| Compound | Method | Result |
|---|---|---|
| Cu2CdSnTe4(001)/LiAlSi(110) | ML-r²SCAN+rVV10 with HSE06 band edges | VBM of Cu2CdSnTe4 relative to LiAlSi -0.24 eV |
| TiO2(100) [P42/mnm]/Cu2HgSiTe4(001) | ML-r²SCAN+rVV10 with HSE06 band edges | VBM of TiO2 relative to Cu2HgSiTe4 -2.87 eV |
| BaZnO2(01-12)/BaMg2As2(0001) | ML-r²SCAN+rVV10 with HSE06 band edges | VBM of BaZnO2 relative to BaMg2As2 -2.08 eV |
| AlAs(110)/AlAs(100) | ML-r²SCAN+rVV10 with HSE06 band edges | VBM of the film relative to the substrate -0.02 eV |